# Learned estimates of DFT results for materials that may not exist

ML-HSE06 run on CaAg2SnSe4 (P-421c) finished: predicted band gap with spin-orbit coupling = 1.2 eV
ML-r²SCAN+U+rVV10 run on Tl3FeI5 (I422) finished: formation energy with spin-orbit coupling = -0.5 eV/atom
ML-r2SCAN run on Sr3Sn6As4Pd9Au2 (Pmmm) finished: cohesive energy = 4.0 eV/atom
ML-r2SCAN run on La2RhVGe2 (Pmc2_1, No. 26) finished: universal anisotropy index = 0.6